Formula; Space group; Method; Predicted band gap [eV]
BaLaCuTe2Se; Cmcm, #63; ML-G0W0 with spin-orbit coupling; 1.51
Ca3MgBr6Cl2; C2/m, #12; ML-HSE06; 5.79
YBi7Fe4O18; P1, #1; ML-DD-r2SCANH with spin-orbit coupling; 3.22
double perovskite Sr2CaUO6; -; ML-HSE06; 4.16